A fitted model's guesses for materials that may not exist (not first-principles results).

Formula, Symmetry, Case, Functional, Remark, Result
V₂Mn₂BaO₈, No. 142, -, ML-r2SCAN+U, -, electron band mass 13.1 m₀
BaCr2O4, Fd-3m, Cr vacancy, ML-DD-RSH-CAM, further charges may be stable, (+/0) charge transition level above the VBM 1.41 eV
Mn3Se4, P-1, (01-1) surface, ML-RPBE, -, RPBE adsorption energy of CO -0.35 eV
KCuS, Pnma, "Ca on K's site, in the growth that favours it most", ML-r2SCAN with HSE06 band edges, further charges may be stable, formation energy for EF in the middle of the band gap 1.50 eV